Estimates, from a fitted model

Columns: ML-estimated thermal conductivity [W/(m K)]; ML-estimated Debye temperature Θ_D [K]; ML-estimated formation energy [eV/atom]
Ag8Ge5Sb4Te10S6 is 0.348, 155, -0.19
Cu4ErB3O10 is 3.11, 458, -2.05
Sr4CaIr3S11 is 1.49, 254, -1.39
RbPt3S2 (No. 194) is 11.9, 170, -0.51
AlBiS3 is 0.95, 227, -0.80
AgAuBr4 is 0.469, 121, -0.31
TmBr3 is 1.31, 139, -2.16
Er2SbP is 8.5, 272, -1.43
Cu3NbS3.15Se0.85 is 2.97, 284, -0.69
CaCd2As1.2P0.8 is 2.51, 279, -0.70
Mn3Ge2Te6 is 1.60, 156, -0.34
FeAlV (Pbca) is 13.4, 521, -0.28
NbCu3Se0.3S3.7 is 3.19, 289, -0.70
PbMnFe2 is 5.7, 232, 0.14
CI2 is 2.90, 119, 0.46
Y2HgSe4 is 1.27, 186, -1.58